{"formula": "Pb₂In₃Br₇", "sg": "Cmc2₁", "xc": "ML-r2SCAN", "electron effective mass m_e* along the c direction [mₑ]": 1.01}
{"formula": "Ca₃Nd₂GdAl₃O₁₂", "sg": "P-1", "xc": "ML-r2SCAN", "electron effective mass m_e* along the c direction [mₑ]": 4.2}
{"formula": "Sr₄Nb₂O₉", "sg": "C2/c", "xc": "ML-r2SCAN", "electron effective mass m_e* along the c direction [mₑ]": 1.58}
{"formula": "Ba₈Si₁₄Ge₄N₁₄O₂₃", "sg": "P-62m", "xc": "ML-r2SCAN", "electron effective mass m_e* along the c direction [mₑ]": 0.50}
{"formula": "Rb4V2Ag2TeS7", "sg": "Fddd", "xc": "ML-r²SCAN+rVV10", "electron effective mass m_e* along the c direction [mₑ]": 7.8}
{"formula": "perovskite DyVO₃", "xc": "ML-r²SCAN+U", "electron effective mass m_e* along the c direction [mₑ]": 5.6}
{"formula": "K₂NaGaN₂", "sg": "Ibam", "xc": "ML-r²SCAN+rVV10", "electron effective mass m_e* along the c direction [mₑ]": 0.29}
{"formula": "CaAgAlF₆", "sg": "C2/c", "xc": "ML-r2SCAN", "electron effective mass m_e* along the c direction [mₑ]": 0.63}
{"formula": "BaPtV₂O₈", "sg": "P-3m1", "xc": "ML-r2SCAN", "electron effective mass m_e* along the c direction [mₑ]": 10.5}
{"formula": "TlZnAlF6", "sg": "Imma", "xc": "ML-r2SCAN", "electron effective mass m_e* along the c direction [mₑ]": 2.77}
{"formula": "Au₃VO₃", "sg": "R3c", "xc": "ML-r2SCAN", "electron effective mass m_e* along the c direction [mₑ]": 1.63}
{"formula": "LiH₂SeBr", "sg": "Pmma", "xc": "ML-r²SCAN+rVV10", "electron effective mass m_e* along the c direction [mₑ]": 0.51}
{"formula": "CaZnOSe", "sg": "Pnma", "xc": "ML-r2SCAN", "electron effective mass m_e* along the c direction [mₑ]": 0.276}
{"formula": "K₃AmY₂O₆", "sg": "P-3m1", "xc": "ML-r2SCAN", "electron effective mass m_e* along the c direction [mₑ]": 12.7}
{"formula": "Cu₃Nb₇O₁₉", "sg": "P6₃/m", "xc": "ML-r2SCAN", "electron effective mass m_e* along the c direction [mₑ]": 0.79}
{"formula": "CsPdI₃", "sg": "Ibam", "xc": "ML-r²SCAN+rVV10", "electron effective mass m_e* along the c direction [mₑ]": 1.21}
{"formula": "MgCdGaSn₂F₉", "sg": "Ima2", "xc": "ML-r²SCAN+rVV10", "electron effective mass m_e* along the c direction [mₑ]": 1.10}
{"formula": "CsBaCrH6", "sg": "P3m1", "xc": "ML-r2SCAN", "electron effective mass m_e* along the c direction [mₑ]": 1.23}
{"formula": "KRbSeO₃", "sg": "P-3m1", "xc": "ML-r2SCAN", "electron effective mass m_e* along the c direction [mₑ]": 2.52}
{"formula": "CaVBi₂MoO₉", "sg": "Pc", "xc": "ML-r²SCAN+U", "electron effective mass m_e* along the c direction [mₑ]": 1.45}
{"formula": "Ag₂PtF₆", "sg": "P321", "xc": "ML-r2SCAN", "electron effective mass m_e* along the c direction [mₑ]": 3.9}
{"formula": "Ge₉Si", "sg": "Cmcm", "xc": "ML-r2SCAN", "electron effective mass m_e* along the c direction [mₑ]": 0.192}
{"formula": "AgTaO(SO₃)₂", "sg": "Cmcm", "xc": "ML-r²SCAN+rVV10", "electron effective mass m_e* along the c direction [mₑ]": 1.19}
{"formula": "RbP15", "sg": "P-1", "xc": "ML-r²SCAN+rVV10", "electron effective mass m_e* along the c direction [mₑ]": 0.85}
{"formula": "BaBiOsO₆", "sg": "Pna2₁", "xc": "ML-r2SCAN", "electron effective mass m_e* along the c direction [mₑ]": 5.0}
{"formula": "Mn4VNi3Sb4O24", "sg": "P-31c", "xc": "ML-r²SCAN+U", "electron effective mass m_e* along the c direction [mₑ]": 7.0}
{"formula": "RbAg2Br3", "sg": "Cmcm", "xc": "ML-r²SCAN+rVV10", "electron effective mass m_e* along the c direction [mₑ]": 0.35}
{"formula": "Rb₄Sc₂SrAs₄", "sg": "Immm", "xc": "ML-r²SCAN+rVV10", "electron effective mass m_e* along the c direction [mₑ]": 0.86}
{"formula": "Na₂Pt(OH)₆ (disodium hexahydroxoplatinate)", "sg": "P-3", "xc": "ML-r²SCAN+rVV10", "electron effective mass m_e* along the c direction [mₑ]": 1.78}
{"formula": "Mg₁₆Ti₇SiO₃₂", "sg": "C2", "xc": "ML-r2SCAN", "electron effective mass m_e* along the c direction [mₑ]": 9.2}
{"formula": "AgTlThSe₃", "sg": "Cmcm", "xc": "ML-r²SCAN+rVV10", "electron effective mass m_e* along the c direction [mₑ]": 1.80}
{"formula": "BaCdV₂O₇", "sg": "Pnma", "xc": "ML-r2SCAN", "electron effective mass m_e* along the c direction [mₑ]": 8.7}